These calculated values have been blurred a little, so none is exact.

In approximate r2SCAN+rVV10 with HSE06 band edges, the conduction band offset ΔEc (positive if lower in In4Te3) associated with cubic Li3Sb(110) deposited on orthorhombic In4Te3(010) is about 1.17 eV.
We consider Se for Si in the film (site 1, with 4 Ti and 3 Si as neighbours) at a contact of amorphous Ti0.50(Si,Ge)0.50 on Si0.5Ge0.5, sample 4, for which the approximate r2SCAN (VASP, relaxed, force limit: 0.015) shift in the Schottky barrier for electrons is about 0.06 eV.
Approximate DFT-r2SCAN association energy for Al_Si^{0} + N_O^{0} ⇌ (Al_Si–N_O)^{0} (energy released on pairing) for the nitrogen–aluminum complex (N_O–Al_Si) in alpha-quartz silicon dioxide: 1.6 eV.
Based on approximate DFT-r2SCAN, the segregation energy E_seg from the Si0.75Ge0.25 interior for a substitutional Be impurity (Ge or Si site) at the Si0.75Ge0.25-on-Si(001) interface (sheet concentration of 1.69×10¹⁴ atoms/cm²) (remark: the alloy is an ordered stand-in) is estimated at about 0.1 eV.
When the magnesium–carbon complex (Mg_Zr–C_O) in monoclinic zirconium oxide (No. 14) is treated with approximate DFT-HSE06, the metastable trap depth Ec − Et (-2/-3) is 0.77 eV.
The short answer is that the approximate r2SCAN+rVV10 with HSE06 band edges valence band offset ΔEv (positive if lower in WSSe) for the 2D heterostructure WSSe/Mo0.25W0.75S2 (remark: this method failed a lab check: barrier for holes) is about -0.8 eV.
For Cu Σ3(111) GB + V_Cu (loose site) + S_Cu (tight site) in a 3× cell, the mean segregation energy ΔE_seg per point defect at the approximate r2SCAN (Ansatz, on a learned potential's structure, mesh ang: 32) level of theory is -0.39 eV.
In this work, the conduction band offset ΔEc (positive if lower in WS2) for Mo0.75W0.25S2 on WS2 at the approximate r2SCAN+rVV10 with HSE06 band edges level is about -0.17 eV.
Here the trap depth Ec − Et (+2/+1) for the hafnium–hafnium complex (Hf_Al–Hf_Al) in wurtzite aluminum nitride is given by approximate DFT-HSE06 as 2.14 eV.
With the approximate r2SCAN+rVV10 with HSE06 band edges functional, the valence band offset ΔEv (positive if lower in Bi2Te2Se) for Bi2Te2Se on ZrS3 (remark: this method failed a lab check: barrier for holes) works out to about -1.10 eV.
This section concerns the 2D heterostructure MoTeSe/PtSeTe, whose conduction band offset ΔEc (positive if lower in PtSeTe) in approximate r2SCAN+rVV10 with HSE06 band edges is about -0.06 eV.
